Approximate values: calculated results with some random noise added.

For Sb replacing N at the interface between Al0.25Ga0.75N and the GaN(0001) substrate (0.71×10¹⁴ per cm²), the energy of segregation to the interface from within GaN expected from approximate r²SCAN is 0.0 eV.
Entry for interfacial Mg occupying Al or In lattice sites in the In0.5Al0.5As/InP(001) heterostructure (0.72×10¹⁴ per cm²): approximate r²SCAN energy of segregation to the interface from within InP = 0.0 eV.
The approximate HSE prediction for the metastable (4+/3+) CTL below the CBM of a N-on-O substitution complexed with an In-on-Ga substitution in monoclinic Ga2O3 (remark: In_Ga–N_O(+4) can rearrange into a lower defect; In_Ga–N_O(+4) has rearranged away from the named sites; In_Ga–N_O(+4) may not be converged; the host may rearrange around In_Ga–N_O(+4)) is 3.92 eV.
Turning to the O vacancy complexed with a N antisite on the O site in Si2N2O (Cmc21), the approximate HSE complex binding energy for neutral defects (positive if bound) amounts to about -0.32 eV.
If approximate PBE0 is used for an In-on-Zr substitution in monoclinic ZrO2, the resulting (0/-) CTL above the VBM is 0.8 eV.
With the approximate HSE functional, the metastable (-/2-) CTL above the VBM for a H interstitial complexed with a Mg-on-Al substitution in wurtzite AlN works out to 2.78 eV.
Approximate r2SCAN with HSE06 band edges hole Schottky barrier for crystalline molybdenum monocarbide/zirconia (remark: a learned potential made the glass; doubtful): about 4.09 eV.
